# Predictions of a model fitted to DFT for real and hypothetical materials (not first-principles results)

1. monoclinic BeSc<sub>2</sub>GeO<sub>6</sub> (C2), neutral V<sub>O</sub> center, O-rich: ML-r2SCAN defect formation energy 4.36 eV
2. tetragonal Ca<sub>4</sub>Ga<sub>2</sub>N (I4<sub>1</sub>/amd), (100) surface: ML-r2SCAN surface energy 0.80 J/m2
3. cubic lanthanum phosphide (LaP) (Fm-3m), (100) surface: an ML model of the study of adsorption in HSE06+D4 (starting from r2SCAN+rVV10's structures) adsorption energy of CO by HSE06+D4 -0.50 eV
4. orthorhombic HoPdPt<sub>2</sub> (Amm2): ML-r2SCAN (remark: without LO-TO splitting) top optical phonon 187 cm-1
5. monoclinic Dy<sub>2</sub>GeO<sub>5</sub> (C2/c), (110) surface, from the bulk band edges: ML-HSE06 (remark: 4f levels left out) ionization energy 8.03 eV
6. orthorhombic Al(H<sub>2</sub>PO<sub>4</sub>)<sub>3</sub> (Pmmm): ML-HSE06 predicted band gap 7.70 eV
7. monoclinic ScAl<sub>2</sub>PdAu<sub>6</sub> (Cm): ML-HSE06 predicted band gap 0.00 eV
8. Cr1 Fe1 La1 O6 (P42nm, No. 102): ML-r2SCAN+U+rVV10 predicted band gap 0.63 eV
9. melt-quenched amorphous P<sub>0.42</sub>Al<sub>0.28</sub>Ge<sub>0.22</sub>Zn<sub>0.08</sub>O<sub>1.99</sub>: ML-r2SCAN+rVV10 (remark: a learned potential made the glass) formation energy -2.43 eV/atom
10. rhombohedral MgAlSbTe (R3m): ML-r2SCAN+rVV10 energy of formation -0.56 eV/atom
11. Rh(111) on TiSi2(111) (C49 structure): ML-r2SCAN+rVV10 (remark: this method failed a lab check) work of separation 4.64 J/m²
12. β-Al<sub>0.25</sub>In<sub>0.25</sub>Ga<sub>1.5</sub>O<sub>3</sub>/β-(Al<sub>x</sub>Ga<sub>1−x</sub>)<sub>2</sub>O<sub>3</sub> (x = 0.25) heterostructure on a (001) β-InGaO<sub>3</sub> substrate: an ML model of a dielectric-dependent hybrid + spin-orbit coupling (remark: this method failed a lab check) electron barrier from the first layer into the second 0.25 eV
13. Lu2Zn4HfO4S5 (C222): ML-r2SCAN predicted band gap 2.93 eV
14. Cc Cu2SiS3(010) on Fm-3m NiSi2(110): ML-r2SCAN+rVV10 (remark: this method failed a lab check) work of separation 1.17 J/m²
15. rhombohedral MgGa<sub>2</sub> (R-3m), (10-14) surface: ML-BEEF-vdW, on RPBE's structures adsorption energy of OOH by BEEF-vdW 2.30 eV
16. La2TiO5 (Pnma), Er on La's site, in the growth that favours it most: ML-r2SCAN with HSE06 band edges (remark: further charges may be stable) formation energy with Fermi level in mid gap 0.49 eV